Neither calculated nor measured, every value below is a machine-learned model's estimate of what the named method would find. Some random noise has been added.

Estimated HSE06 neutral complex binding energy for an extra Ta atom between lattice sites captured by the O vacancy in wurtzite BeO: 2.7 eV.
Question: For an extra Zr atom between lattice sites and the W interstitial on neighbouring sites in BeO, what is the neutral binding energy (referenced to the two isolated neutral defects, positive if pairing is favoured) in estimated HSE06? Answer: 0.7 eV.
For the W(110)-on-rock salt-type MgO(001) interface carrying an amount of O equivalent to 0.33 ML (remark: this method failed a lab check: a work of adhesion's change between two substrates), the estimated r2SCAN+rVV10 interfacial work of separation (both surfaces relaxed, impurity retained by the one that binds it more strongly) is 1.0 J/m².
What does estimated HSE06 give for the pairwise binding energy of the Zr_i defect in the first coordination shell of N occupying one O site in fluorite CeO2 (remark: all defects neutral)? 2.28 eV.
Turning to Si containing the H interstitial attached to a vacancy decorated with three B on adjacent substitutional sites, the estimated HSE06 interstitial binding energy (relative to the existing neutral cluster and a distant neutral interstitial, positive if bound) amounts to 2.9 eV.
Property: interstitial trapping energy; system: the defect in Si (Fd-3m) made by adding Zn at an interstitial site to a complex of one vacancy and three Be on adjoining lattice sites (remark: all defects neutral); estimated HSE06 value: 3.3 eV.
Question: For Si occupying one As site and a single Bi atom replacing As on neighbouring sites in zinc-blende GaAs, what is the pair binding energy (neutral charge states, negative if unbound) in estimated HSE06? Answer: 0.3 eV.
For K(110) deposited over H at 2.83 monolayer coverage on molybdenum disilicide-type WSi2(001) (remark: not checked against measurements), we find the estimated r2SCAN relaxed separation work to be 0.75 J/m².
For the In(101)/TaN-ended Ta2N(-12-11) (ε-Fe2N structure) junction incorporating 3.9 B atoms per square nanometre (remark: not checked against measurements), we find the estimated r2SCAN work of separation (relaxed, with the impurity staying on whichever surface gives the lower energy) to be 1.6 J/m².
Estimated HSE06 predicts the binding energy (cost of moving the two defects far apart, all species neutral) for the first-neighbour pair formed by a substitutional Ca atom and interstitial Cr in silicon to be about 2.6 eV.
Density functional theory with estimated r2SCAN puts the dopant segregation energy for B at an interstitial site at the junction of NiGe and Si(110) (remark: an idealized interface) at -3.01 eV.
The table lists the estimated r2SCAN best-site segregation energy for the Ag_i defect at the interface that SiGe(001) forms with PdIn (remark: an idealized interface) as about -2.0 eV.
Method: estimated HSE06; property: pairwise binding energy; structure: the C_Cu substitutional defect as a nearest neighbour of the vanadium-on-Cu substitution in cuprite Cu2O (remark: all defects neutral); value: 2.40 eV.
For the pair binding energy of a defect pair in Ge (Fd-3m) with a single Ni interstitial next to one O atom in an interstitial position (remark: all defects neutral), estimated HSE06 yields about 0.5 eV.
